Na5YO4 in Pbca was studied in ML-r2SCAN+rVV10, where its cohesion energy equals 4.15 eV per atom.